Machine-learning estimates, not calculations

According to ML-predicted r²SCAN+rVV10, a TiTc(110)/Pt(100) stack has a work of separation of 5.74 J/m^2.

According to ML-predicted r²SCAN+rVV10, a TiRe(100)/K2PtCl6(100) stack (remark: this method failed a lab check: work of separation) has a work of separation of 0.93 J/m^2.

According to ML-predicted r²SCAN+rVV10, the rutile-structured IrO2(101)–V(110) interface (remark: this method has passed no lab check, and failed one on pairs that react) has a work of separation of 6.3 J/m^2.

At the ML-predicted r²SCAN+rVV10 level, an Ir4Si5(001)/MgGeAs2(001) stack (remark: this method failed a lab check: work of separation) shows a work of separation of 2.01 J/m^2.

At the ML-predicted r²SCAN+rVV10 level, Fm-3m Cu(100) on Cmmm Nb5B6(010) shows a work of separation of 3.65 J/m^2.

At the ML-predicted r²SCAN+rVV10 level, P63/mmc Ta2GaC(0001) on R-3c RhF3(0001) (remark: this method failed a lab check: work of separation) shows a work of separation of 5.04 J/m^2.

At the ML-predicted r²SCAN+rVV10 level, an YPt3(110)/BeTe(110) stack (remark: this method failed a lab check: work of separation) shows a work of separation of 2.17 J/m^2.

According to ML-predicted r²SCAN+rVV10, the B-ended CuAl2-structured W2B(001)–Ta(110) interface (remark: this method has passed no lab check, and failed one on pairs that react) has a work of separation of 5.5 J/m^2.